Estimates for ideal, clean interfaces

ML-estimated r²SCAN+rVV10 gives P-3m1 CaMg2Bi2(0001) on R-3 NaBiO3(0001) an ideal work of separation of 1.8 J m⁻².
ML-estimated r²SCAN+rVV10 predicts that a cadmium(0001) coating on PtCoO$_2$(01$\bar{1}$2) (remark: this method has passed no lab check, and failed one on pairs that react) has an ideal work of separation of 1.4 J m⁻².